Estimates for ideal, clean interfaces

RbH (110)/Na₃PaF₈ (110) junction
functional: ML-predicted r²SCAN+rVV10
work of separation: 0.67 J/m²

CaF₂ (111)/KErS₂ (0001) junction
functional: ML-predicted r²SCAN+rVV10
work of separation: 0.24 J/m²

TaS₃ (10-2)/ScAlCO (01-12) junction
functional: ML-predicted r²SCAN+rVV10
remark: this method failed a lab check: work of separation
work of separation: 0.89 J/m²

ZrSi₂ (001)/Ir₂Si (010) junction
functional: ML-predicted r²SCAN+rVV10
work of separation: 3.99 J/m²

Y₂C₃ (100)/HfC (100) junction
functional: ML-predicted r²SCAN+rVV10
work of separation: 1.63 J/m²

Ag (111)/Sb₂Te₃ (0001) junction
functional: ML-predicted r²SCAN+rVV10
remark: this method failed a lab check: work of separation
work of separation: 0.82 J/m²

Pm-3m TbHg(110) on Pm-3m LaAlO3(110)
functional: ML-predicted r²SCAN+rVV10
remark: this method failed a lab check: work of separation
work of separation: 1.96 J/m²

Sc₂O₂S (0001)/BAs (111)B junction
functional: ML-predicted r²SCAN+rVV10
work of separation: 1.29 J/m²

Nb₃Si₂ (110)/Al₂TiO₅ (010) junction
functional: ML-predicted r²SCAN+rVV10
remark: this method failed a lab check: work of separation
work of separation: 2.41 J/m²

film of Re (0001) on pseudobrookite-structured Ta₃N₅ (011)
functional: ML-predicted r²SCAN+rVV10
remark: this method failed its lab check
work of separation: 2.07 J/m²

Fdd2 PdF4(100) on P42/mnm CoF2(101)
functional: ML-predicted r²SCAN+rVV10
work of separation: 1.17 J/m²

LaCuO₃ (01-12)/WSe₂ (0001) junction
functional: ML-predicted r²SCAN+rVV10
remark: this method failed a lab check: work of separation
work of separation: 0.6 J/m²

KO (110)/CdTe (100) junction
functional: ML-predicted r²SCAN+rVV10
work of separation: 0.62 J/m²

Ti (10-10)/ErAuSn (110) junction
functional: ML-predicted r²SCAN+rVV10
remark: this method failed a lab check: work of separation
work of separation: 3.15 J/m²

film of CuPd (110) on BaO-terminated cubic perovskite-structured BaSnO₃ (001)
functional: ML-predicted r²SCAN+rVV10
remark: this method failed a lab check: a work of adhesion's change between two substrates
work of separation: 0.9 J/m²

TaS₂ (0001)/MgCN₂ (11-20) junction
functional: ML-predicted r²SCAN+rVV10
remark: this method failed a lab check: work of separation
work of separation: 0.37 J/m²

Rh (100)/NbO (100) junction
functional: ML-predicted r²SCAN+rVV10
work of separation: 5.39 J/m²

Au (110)/V₃Ge (110) junction
functional: ML-predicted r²SCAN+rVV10
work of separation: 4.23 J/m²

ScAl₃ (111)/PbF₂ (110) junction
functional: ML-predicted r²SCAN+rVV10
remark: this method failed a lab check: work of separation
work of separation: 0.7 J/m²

Nb (100)/Li₃Sb (111) junction
functional: ML-predicted r²SCAN+rVV10
remark: this method failed a lab check: work of separation
work of separation: 1.4 J/m²

P21212 Pd7Se4(010) on P63/mcm Nb5N6(10-12)
functional: ML-predicted r²SCAN+rVV10
work of separation: 2.19 J/m²

Cu₁₅Si₄ (110)/Ni₂B (101) junction
functional: ML-predicted r²SCAN+rVV10
work of separation: 3.84 J/m²

LaMg₃ (111)/Yb (110) junction
functional: ML-predicted r²SCAN+rVV10
work of separation: 1.47 J/m²

P63/mmc Be(0001) on P63/mmc TaS2(0001)
functional: ML-predicted r²SCAN+rVV10
work of separation: 0.71 J/m²